# Values estimated by a neural network for materials that may not exist (not simulated directly)

[ML-DFT-r2SCAN] Zn4LiP3 in R-3m, no. 166: predicted band gap = 0.76 eV